Machine-learning estimates, not calculations

N-terminated Ti3AlN (111) (antiperovskite structure)–Zr (0001) interface by ML-r²SCAN+rVV10 (remark: this method has passed no lab check, and failed one on pairs that react) → interface separation energy 4.08 J m⁻²
BaSnF6 (11-20) with a LuPd (100) overlayer by ML-r²SCAN+rVV10 (remark: this method failed a lab check: work of separation) → work of separation per unit area 3.7 J m⁻²
R-3m Bi4Se3(0001) on Pm-3m Pd3Sn(111) by ML-r²SCAN+rVV10 → work of separation per unit area 1.09 J m⁻²
P4/mmm BaNb4O6(100) on Pnma Ir2Si(001) by ML-r²SCAN+rVV10 → work of separation per unit area 3.47 J m⁻²
Ta3B2 (110) with a CaAg (010) overlayer by ML-r²SCAN+rVV10 → work of separation per unit area 2.21 J m⁻²
TaB (101) (CrB structure)–Ag (001) interface by ML-r²SCAN+rVV10 (remark: this method has passed no lab check, and failed one on pairs that react) → interface separation energy 2.33 J m⁻²
CaTi2O4 (021) with a Tb (0001) overlayer by ML-r²SCAN+rVV10 → work of separation per unit area 3.21 J m⁻²
Ga(010) on Ni2B(112) (CuAl2 structure) by ML-r²SCAN+rVV10 (remark: this method has passed no lab check, and failed one on pairs that react) → interface separation energy 3.22 J m⁻²
Lu2SiO5 (20-1) with a ZrB2 (10-11) overlayer by ML-r²SCAN+rVV10 (remark: this method failed a lab check: work of separation) → work of separation per unit area 1.39 J m⁻²
Immm V3B4(001) on P3121 BiPO4(10-10) by ML-r²SCAN+rVV10 (remark: this method failed a lab check: work of separation) → work of separation per unit area 2.4 J m⁻²
I4/mmm Pt2Si(100) on Fm-3m K2SnCl6(110) by ML-r²SCAN+rVV10 (remark: this method failed a lab check: work of separation) → work of separation per unit area 0.39 J m⁻²
MgB2 (10-11) with a Ga (100) overlayer by ML-r²SCAN+rVV10 → work of separation per unit area 1.8 J m⁻²
Sr3BiN (110) with a HfSi2 (010) overlayer by ML-r²SCAN+rVV10 (remark: this method failed a lab check: work of separation) → work of separation per unit area 1.38 J m⁻²
Hf5Al3N (10-10) with an Ag2F (10-10) overlayer by ML-r²SCAN+rVV10 → work of separation per unit area 3.17 J m⁻²
P-3m1 MgI2(0001) on P4/nmm LaOBr(001) by ML-r²SCAN+rVV10 → work of separation per unit area 0.16 J m⁻²
Pbcn W2C(010) on F-43m BeS(110) by ML-r²SCAN+rVV10 (remark: this method failed a lab check: work of separation) → work of separation per unit area 2.2 J m⁻²
W2C (101) with a RuO2 (100) overlayer by ML-r²SCAN+rVV10 → work of separation per unit area 4.18 J m⁻²
ZrSe2 (0001) with a TeO2 (110) overlayer by ML-r²SCAN+rVV10 → work of separation per unit area 0.27 J m⁻²
P4/nmm AgLaOS(001) on I-42m Cu2ZnSiTe4(001) by ML-r²SCAN+rVV10 → work of separation per unit area 1.18 J m⁻²
Tm (0001) with an AuSn4 (010) overlayer by ML-r²SCAN+rVV10 → work of separation per unit area 2.74 J m⁻²
P63/mmc Ru(0001) on Pm-3m NbIr3(100) by ML-r²SCAN+rVV10 → work of separation per unit area 5.74 J m⁻²
VFeSb (100) with a NbO (100) overlayer by ML-r²SCAN+rVV10 (remark: this method failed a lab check: work of separation) → work of separation per unit area 3.55 J m⁻²
Ba5Nb4O15 (0001) with an Y2C (0001) overlayer by ML-r²SCAN+rVV10 (remark: this method failed a lab check: work of separation) → work of separation per unit area 1.72 J m⁻²
BAs (110) with a CoGe (110) overlayer by ML-r²SCAN+rVV10 (remark: this method failed a lab check: work of separation) → work of separation per unit area 2 J m⁻²
MgAl2O4 (110) with a LiH (100) overlayer by ML-r²SCAN+rVV10 → work of separation per unit area 0.77 J m⁻²
c-BN (110) with a tetragonal MoO2 (100) overlayer by ML-r²SCAN+rVV10 (remark: this method failed a lab check: work of separation) → work of separation per unit area 0.65 J m⁻²
Ga4GeO8 (001) with a V6Si5 (010) overlayer by ML-r²SCAN+rVV10 (remark: this method failed a lab check: work of separation) → work of separation per unit area 2.32 J m⁻²
SrNiF6 (11-20) with a Cu2GeTe3 (010) overlayer by ML-r²SCAN+rVV10 (remark: this method failed a lab check: work of separation) → work of separation per unit area 0.59 J m⁻²
TaNi2 (001) with a Mo2C (111) overlayer by ML-r²SCAN+rVV10 → work of separation per unit area 4.55 J m⁻²
Nb3S4 (10-10) with an In (001) overlayer by ML-r²SCAN+rVV10 → work of separation per unit area 1.47 J m⁻²
Nb (111) with a Co2MnGe (110) overlayer by ML-r²SCAN+rVV10 → work of separation per unit area 4.17 J m⁻²
LaYO3 (100) with a cubic CdSe (110) overlayer by ML-r²SCAN+rVV10 → work of separation per unit area 1.1 J m⁻²